| formula | symmetry | theory | static k value |
|---|---|---|---|
| Tm2BeO4 | Pnma, #62 | ML-DFT-r2SCAN | 13 |
| Ba3Nb2SiF18 | Cm, #8 | ML-DFT-r2SCAN | 9 |
| SrLa2PtO5 | Ima2, #46 | ML-DFT-r2SCAN | 25 |
| Ca4SiGeO8 | P-1 | ML-DFT-r2SCAN | 12 |
| KNaVAgO4 | P-1, #2 | ML-DFT-r2SCAN | 8 |
| In4Sb2S9 | P-3c1, #165 | ML-DFT-r2SCAN | 39 |
| Ta2NbFe3O12 | P-1 | ML-r²SCAN+U and HSE06 | 37 |
| CuMgGaTe3 | C2, #5 | ML-r²SCAN and r²SCAN+rVV10 | 11 |
| SrYAgTe3 | Cmcm | ML-r²SCAN and r²SCAN+rVV10 | 17 |
| PbVS3 | P2_1/m, #11 | ML-r²SCAN+U, with HSE06's ε∞ | 35 |
| Ba7Be7Nb2Ge7O31 | C2/c, #15 | ML-DFT-r2SCAN | 12 |
| Cs2AsF5 | I4/mcm, #140 | ML-r²SCAN+U and HSE06 | 7 |